Machine-learning estimates, not calculations

surrogate r2SCAN+rVV10 run on I4/mmm TiAl3(101) on Fm-3m Ni(110) finished: ideal work of separation (W_sep) = 4.81 J/m2
surrogate r2SCAN+rVV10 run on C(0001) [P6_3/mmc]/TiPtSn(110) [F-43m] (remark: this method failed a lab check: work of separation) finished: ideal work of separation (W_sep) = 0.49 J/m2
surrogate r2SCAN+rVV10 run on In(001) [I4/mmm]/AlTaO4(010) [Pbcn] (remark: this method failed a lab check: work of separation) finished: ideal work of separation (W_sep) = 0.54 J/m2
surrogate r2SCAN+rVV10 run on P63/mmc Pt2Si3(0001) on Pnma Pt2Ge3(100) finished: ideal work of separation (W_sep) = 2.69 J/m2
surrogate r2SCAN+rVV10 run on P6/mmm NbAu2(10-11) on F-43m ErAuSn(110) (remark: this method failed a lab check: work of separation) finished: ideal work of separation (W_sep) = 2.8 J/m2
surrogate r2SCAN+rVV10 run on V2C(010) [Pbcn]/MgSb2O6(101) [P4_2/mnm] (remark: this method failed a lab check: work of separation) finished: ideal work of separation (W_sep) = 3.92 J/m2
surrogate r2SCAN+rVV10 run on Mo-ended Mo3Si(001)–Y(0001) interface (remark: this method has passed no lab check, and failed one on pairs that react) finished: separation work = 3.14 J/m2
surrogate r2SCAN+rVV10 run on B2O3(01−11)–Sb(0001) interface (remark: this method failed a lab check: a work of adhesion's change between two substrates) finished: separation work = 0.19 J/m2
surrogate r2SCAN+rVV10 run on TiSi2(001) [Fddd]/La4Ti3O12(0001) [R-3] (remark: this method failed a lab check: work of separation) finished: ideal work of separation (W_sep) = 1.06 J/m2
surrogate r2SCAN+rVV10 run on R-3m PtTe(0001) on Pm-3m Ca3PN(100) (remark: this method failed a lab check: work of separation) finished: ideal work of separation (W_sep) = 0.95 J/m2
surrogate r2SCAN+rVV10 run on Fd-3m Lu2Ti2O7(100) on P63mc BeO(11-20) finished: ideal work of separation (W_sep) = 0.97 J/m2
surrogate r2SCAN+rVV10 run on W(100) [Im-3m]/FeNi3(100) [Pm-3m] finished: ideal work of separation (W_sep) = 5.28 J/m2
surrogate r2SCAN+rVV10 run on Nb5Te4(100) [I4/m]/LiCl(100) [Fm-3m] (remark: this method failed a lab check: work of separation) finished: ideal work of separation (W_sep) = 0.13 J/m2
surrogate r2SCAN+rVV10 run on ReB2(10−10)–Tl(0001) interface (remark: this method has passed no lab check, and failed one on pairs that react) finished: separation work = 2.08 J/m2
surrogate r2SCAN+rVV10 run on YSi2(10-10) [P6/mmm]/MoN(10-10) [P6_3mc] finished: ideal work of separation (W_sep) = 2.69 J/m2
surrogate r2SCAN+rVV10 run on CuSe2(010) [Pnnm]/RbBr(100) [Fm-3m] (remark: this method failed a lab check: work of separation) finished: ideal work of separation (W_sep) = 0.25 J/m2
surrogate r2SCAN+rVV10 run on La(001) on Sc-ended ScB2(11−21) (aluminium diboride structure) (remark: this method has passed no lab check, and failed one on pairs that react) finished: separation work = 1.88 J/m2
surrogate r2SCAN+rVV10 run on MnO2(100) [P4_2/mnm]/CuInSe2(101) [I-42d] finished: ideal work of separation (W_sep) = 0.8 J/m2
surrogate r2SCAN+rVV10 run on P4/mbm V3B2(201) on P63/mcm Hf5Ge3(10-10) finished: ideal work of separation (W_sep) = 4.71 J/m2
surrogate r2SCAN+rVV10 run on CaGa4O7(110) [C2/c]/InF3(11-20) [R-3c] finished: ideal work of separation (W_sep) = 1.95 J/m2
surrogate r2SCAN+rVV10 run on P63/mmc Sr(10-10) on Im-3m Nb(100) finished: ideal work of separation (W_sep) = 1.57 J/m2
surrogate r2SCAN+rVV10 run on Ti4O5(001) [I4/m]/In(001) [I4/mmm] finished: ideal work of separation (W_sep) = 1.05 J/m2
surrogate r2SCAN+rVV10 run on RuB2(001) [Pmmn]/Co(10-11) [P6_3/mmc] finished: ideal work of separation (W_sep) = 3.48 J/m2
surrogate r2SCAN+rVV10 run on Pt3Ge2(101) [Pnma]/SrMoO4(112) [I4_1/a] (remark: this method failed a lab check: work of separation) finished: ideal work of separation (W_sep) = 0.62 J/m2